LiLuSn (F-43m) by ML-r2SCAN → predicted energy gap 0.39 eV
GdTbCl6 (C2) by ML-r2SCAN+rVV10 (remark: 4f levels left out) → predicted energy gap 4.17 eV
Sr$_3$Pd$_4$Ge$_2$ (I$\bar{4}$m2, No. 119) by ML-r2SCAN → predicted energy gap 0.00 eV
CaSn$_3$S$_6$ (P2$_1$/m, No. 11) by ML-r2SCAN+rVV10 → predicted energy gap 0.41 eV
SrCa$_6$IrO$_8$ (P$\bar{3}$m1, No. 164) by ML-r2SCAN → predicted energy gap 0.15 eV
Lu$_2$Sc$_4$Au$_3$C$_3$ (C2/c, No. 15) by ML-r2SCAN → predicted energy gap 0.00 eV
Na$_2$OsS$_7$ (P$\bar{1}$, No. 2) by ML-r2SCAN → predicted energy gap 1.40 eV
CsKU2O7 (P4/mmm) by ML-r2SCAN → predicted energy gap 1.88 eV
Cs$_2$K$_4$Th$_3$I$_3$Br$_{15}$ (P$\bar{1}$, No. 2) by ML-r2SCAN+rVV10 → predicted energy gap 3.63 eV
TaNi$_6$Cu (P$\bar{6}$m2, No. 187) by ML-r2SCAN → predicted energy gap 0.00 eV
BaCo$_6$Se$_{12}$ (R$\bar{3}$m, No. 166) by ML-r2SCAN → predicted energy gap 0.00 eV
C$_{15}$H$_{15}$NO$_2$ (P$\bar{1}$, No. 2) by ML-r2SCAN+rVV10 → predicted energy gap 2.98 eV
Ag$_7$SbO$_6$ (P1, No. 1) by ML-r2SCAN → predicted energy gap 0.30 eV
Mg$_3$CeTi$_4$O$_{12}$ (Pm, No. 6) by ML-r2SCAN+U → predicted energy gap 0.04 eV
Ca$_5$Al$_3$Cr$_3$Co$_6$Mo$_{10}$ (P2$_1$/m, No. 11) by ML-r2SCAN → predicted energy gap 0.00 eV
Sc$_2$WFeOs$_4$B$_2$ (P4/mbm, No. 127) by ML-r2SCAN → predicted energy gap 0.00 eV